Approximate values: calculated results with some random noise added.

In approximate DFT (r2SCAN), the solute partitioning energy from silicon into Si0.5Ge0.5 associated with Ga_Ge or Ga_Si at the Si0.5Ge0.5/Si(110) interface (1.19×10¹⁴ per cm²) (remark: the alloy is an ordered stand-in) is -0.26 eV.
In this work, the solute energy difference (germanium interior minus silicon interior) for Sb in place of Ge or Si at the interface of Ge on Si(110) (1.59×10¹⁴ per cm²) at the approximate hybrid DFT (HSE06) level is about 0.06 eV.
Within the approximate DFT (r2SCAN) approximation, the solute partitioning energy from silicon into Si0.75Ge0.25 for Tl in place of Ge or Si at the interface of Si0.75Ge0.25 on Si(110) (1.19×10¹⁴ per cm²) (remark: the alloy is an ordered stand-in) takes the value -0.15 eV.
[approximate hybrid DFT (HSE06)] The impurity energy difference (In0.25Ga0.75As bulk minus GaAs bulk) for a substitutional Si impurity (Ga or In site) at the In0.25Ga0.75As/GaAs(001) interface (1.56×10¹⁴ per cm²) is about -0.09 eV.
The impurity energy difference (AlN bulk minus GaN bulk) for substitutional Bi on the N site at the AlN/GaN(0001) interface (2.85×10¹⁴ per cm²), according to approximate DFT (r2SCAN), is about 2.15 eV.
For the impurity energy difference (AlN bulk minus GaN bulk) for a substitutional Sn impurity (Al or Ga site) at the AlN/GaN(0001) interface (2.85×10¹⁴ per cm²), the approximate DFT (r2SCAN) value is about 0.49 eV.
Checked the approximate DFT (r2SCAN) impurity energy difference (In0.5Ga0.5As bulk minus InP bulk) for a substitutional Be impurity (Ga or In site) at the In0.5Ga0.5As/InP(001) interface (1.43×10¹⁴ per cm²) and got -0.28 eV.
